1. interface of InP with AlAs on a (001) In<sub>0.875</sub>Al<sub>0.125</sub>As substrate: ML-HSE06 + SOC (remark: this method failed a lab check) conduction band step from InP to AlAs 0.3 eV
2. bismuth telluroiodide (BiTeI) (space group No. 156): ML-r2SCAN+D4 estimated electronic band gap 1.5 eV
3. ordered Ge<sub>0.75</sub>Sn<sub>0.25</sub> (space group No. 221): ML-r2SCAN B<sub>0</sub> 65 GPa
4. ZrO<sub>2</sub>/crystalline W<sub>3</sub>Ag interface, interfacial oxygen 7 nm⁻²: ML-r2SCAN (remark: a learned potential made the glass; this method failed a lab check) EWF 4.5 eV
5. C<sub>10</sub>H<sub>16</sub>Br<sub>2</sub>Ti<sub>4</sub>O<sub>8</sub> (space group No. 2): ML-r2SCAN+rVV10 G 10 GPa
6. MgAu<sub>3</sub>Al (space group No. 14): ML-r2SCAN E<sub>f</sub> -0.4 eV/atom
7. Ni(001) on C(111) (diamond structure): ML-r2SCAN+rVV10 (remark: this method failed a lab check) ideal work of separation 2.5 J/m2
8. ScNi2RuC (space group P4/mmm), Ni migration by the interstitial mechanism, path: the easiest: ML-r2SCAN on a learned potential's paths diffusion barrier 0.7 eV
9. CdNiMo6F40 (space group P-1): ML-r2SCAN average linear thermal expansivity at room temperature 29 ppm/K
10. mercury(II) metavanadate (HgV<sub>2</sub>O<sub>6</sub>) (space group No. 162): ML-r2SCAN electron effective mass m* 1.4 m0
11. PuMoO<sub>4</sub> (space group No. 141): ML-r2SCAN G 69 GPa
12. CuGa<sub>5</sub>S<sub>8</sub> (space group No. 111): ML-HSE06 estimated electronic band gap 2.2 eV